1. Ti$_{16}$PtSi$_{31}$ in #5: ML-r2SCAN plasma frequency 2.6 eV
2. amorphous Sb4Si3S93: ML-r2SCAN+D3 (remark: a learned potential made the glass) estimated gap without tail states 2.3 eV
3. C$_{10}$H$_{13}$ClN$_2$O$_4$S in #12: ML-r2SCAN electronic permittivity 2.7
4. junction between In$_{0.75}$Al$_{0.25}$As and In$_{0.6875}$Al$_{0.25}$Ga$_{0.0625}$As$_{0.9375}$Sb$_{0.0625}$ grown on InP(001): ML-HSE06+SOC (remark: this method failed a lab check) electron barrier from the first layer into the second 0.0 eV
5. Pm-3m PrCd(100) on P-3m1 CaZn2P2(10-11): ML-r2SCAN+rVV10 (remark: this method failed a lab check) work of separation 1.6 J/m²
6. Co$_7$Zn (1 0 0) in #139: ML-r2SCAN work function 4.7 eV
7. amorphous 53Al$_2$O$_3$–47Ga$_2$O$_3$ (mol%): ML-r2SCAN (remark: a learned potential made the glass) formation energy -2.7 eV/atom
8. amorphous Hf39Zr27Ge20Si14 oxide: ML-r2SCAN (remark: a learned potential made the glass) static dielectric constant 14
9. RbYBr$_4$ (1 1 0) in #15: ML-r2SCAN+rVV10 surface energy 0.2 J/m2
10. SiRuS in Pmn21: ML-r2SCAN electronic permittivity 17
11. AlGaAs$_2$(110) covered by iron monoaluminide: ML-r2SCAN interface energy 1.1 J/m²
12. K$_2$FeTiO$_4$ in #29: ML-r2SCAN, quasi-harmonic to first order mean linear thermal expansion at 300 K by r2SCAN 15 10⁻⁶/K